Output of a DFT surrogate for real and hypothetical materials (not first-principles results).

Calculations on the CdTe(110)/BaTiSi3O9(11-20) heterointerface with ML-r²SCAN+rVV10 with HSE06 band edges yield a band offset VBM(CdTe) − VBM(BaTiSi3O9) of 3.19 eV.
Calculations on the BaSnF6(11-20)/PbSe(111) heterointerface with ML-r²SCAN+rVV10 with HSE06 band edges yield a band offset VBM(BaSnF6) − VBM(PbSe) of -6.84 eV.
With ML-r²SCAN+rVV10 with HSE06 band edges, we obtain for the hexagonal ZnS(10-10) [4H polytype]/CdZnTe2(112) [zincblende (110)] heterointerface a band offset VBM(ZnS) − VBM(CdZnTe2) of -1.17 eV.
With ML-r²SCAN+rVV10 with HSE06 band edges, we obtain for the RbNdO2(0001)/Ta2O5(100) heterointerface (remark: 4f levels left out) a band offset VBM(RbNdO2) − VBM(Ta2O5) of 3.95 eV.
Calculations on the BaO2H2(001)/Bi2S3(100) heterointerface with ML-r²SCAN+rVV10 with HSE06 band edges yield a band offset VBM(BaO2H2) − VBM(Bi2S3) of -0.96 eV.
With ML-r²SCAN+rVV10 with HSE06 band edges, we obtain for the Cu2CdGeTe4(110)/CrSBr(001) heterointerface a band offset VBM(Cu2CdGeTe4) − VBM(CrSBr) of 1.31 eV.
Calculations on the MgBr2(0001)/BaAgP(0001) heterointerface with ML-r²SCAN+rVV10 with HSE06 band edges yield a band offset VBM(MgBr2) − VBM(BaAgP) of -5.61 eV.
With ML-r²SCAN+rVV10 with HSE06 band edges, we obtain for P3121 Se(10-10) on P212121 Ag2GeO3(001) a band offset VBM(Se) − VBM(Ag2GeO3) of 0.36 eV.
With ML-r²SCAN+rVV10 with HSE06 band edges, we obtain for the MgSiAs2(101)/ZnAl2O4(110) heterointerface a band offset VBM(MgSiAs2) − VBM(ZnAl2O4) of 3.12 eV.
With ML-r²SCAN+rVV10 with HSE06 band edges, we obtain for the SrCO3(001)/Sb2S3(100) heterointerface a band offset VBM(SrCO3) − VBM(Sb2S3) of -0.97 eV.
Calculations on the NaCl(100)/CuCl(110) heterointerface with ML-r²SCAN+rVV10 with HSE06 band edges yield a band offset VBM(NaCl) − VBM(CuCl) of -2.47 eV.
Calculations on Amm2 KNbO3(010) on Fm-3m LiCl(100) with ML-r²SCAN+rVV10 with HSE06 band edges yield a band offset VBM(KNbO3) − VBM(LiCl) of -0.31 eV.